# Learned estimates of DFT results for materials that may not exist (not calculations)

Sr2CuO2Br2 (I4/mmm, tetragonal) | ML-r2SCAN | elastic constant C33 34 GPa